According to ML-r2SCAN, TiFe7Co24Ge8 in Cmcm, no. 63 has a Drude plasma frequency of 3.50 eV.

At the ML-r2SCAN level, NASICON-type BaZr4(PO4)6 (T = 300 K) shows an isotopically pure lattice thermal conductivity of 1.06 W/m-K.

At the ML-r2SCAN level, La at infinite dilution in titanium in P63/mmc, no. 194 shows an E_sol relative to the pure solute element of 1.86 eV.

At the ML-r²SCAN+rVV10 level, the (011) surface of TlCu3In6SiTe13 in P1 shows an E_surf of 0.39 J/m^2.

According to ML-r2SCAN, Ni2ZnAl in P4/mmm, no. 123 has a modulus of rigidity (G) of 59 GPa.

At the ML-r²SCAN+rVV10 with HSE06 band edges level, a lead-for-calcium substitution in Ba2CaAl2As4 in C2/m, no. 12 (remark: further charges may be stable) shows a (-1/0) defect level above the top of the valence band of 1.02 eV.

At the ML-r²SCAN+rVV10 level, RbLiThS3 in Cmcm, no. 63 shows an E_form of -1.97 eV atom⁻¹.

According to ML-r²SCAN+rVV10, the (11-21) facet of SrV5 in P6/mmm, no. 191 has a WF of 3.20 eV.

According to ML-r²SCAN+rVV10, a two-layer GeBi2Te4 slab (remark: this method failed a lab check) has an ideal work of separation of 0.314 J/m^2.

According to ML-r²SCAN+U+rVV10, Cs2NaMoH6 in Fm-3m, no. 225 has a hole mass of 20.1 mₑ.

According to ML-HSE06, a-Ge35Sb8Te27Se30 (remark: a learned potential made the glass) has a predicted bandgap without tail states of 1.52 eV.

According to ML-r²SCAN+rVV10, a two-layer Ta2Te3 slab (remark: this method failed a lab check) has an ideal work of separation of 0.352 J/m^2.

At the ML model of a learned potential level, amorphous 82.4SiO2–13.5Sc2O3–4.1La2O3 (mol%) shows a mass per unit volume of 2.80 g cm⁻³.

At the ML-r2SCAN level, Ca5Mg8Ir2Ru6Au2 in P-3m1, no. 164 shows a modulus of rigidity (G) of 36.2 GPa.

At the ML-r²SCAN+U level, CuAlO(AsO4) in P21/m, no. 11 shows a predicted Eg of 2.55 eV.

At the ML-r2SCAN level, the (100) facet of Gd3NCl3F3 in P1, no. 1 shows a valence band maximum below the vacuum level of 6.66 eV.

According to ML-RPBE, the (01-15) facet of Zr2SiTe in R3m, no. 160 has a H adsorption energy (RPBE) of -0.69 eV.

At the ML-HSE06+D3 level, Mg3OsBr8 in P63mc shows a predicted Eg of 3.24 eV.

At the ML-r²SCAN and PBEsol+U level, Ta3Nb2Fe5O20 in P2/c shows a high-frequency dielectric constant of 7.10.

At the ML-r2SCAN level, Be in Ni at 600 K shows a segregation free energy at grain boundaries (ΔF_seg) of -0.38 eV.

At the ML-r2SCAN level, a crystalline PdRe/a-HfO2 stack (remark: a learned potential made the glass; this method failed a lab check) shows an effective gate work function φm,eff of 4.57 eV.

At the ML-r2SCAN level, MgRuAu2 in P4/mmm, no. 123 shows a K0 of 146 GPa.

At the ML-r²SCAN+rVV10 level, CdGa2GeAs4 in I-42m, no. 121 (T = 300 K) shows an isotopically pure lattice thermal conductivity of 12.7 W/m-K.

At the ML-HSE06 + spin-orbit coupling level, In0.5Ga0.5Sb/In0.875Ga0.125As on InAs0.4375P0.5625(110) (remark: this method failed a lab check) shows a valence band offset ΔEv (positive if lower in In0.875Ga0.125As) of 0.93 eV.